Predictions of a model fitted to DFT for possibly hypothetical materials (not first-principles results).

K3Cd4 (Immm), (017) surface by ML-r2SCAN+rVV10 => work function φ 2.46 eV
Y$_8$MnMo$_3$Al$_4$ (Pmm2, #25) by ML-r2SCAN => bulk modulus K 70 GPa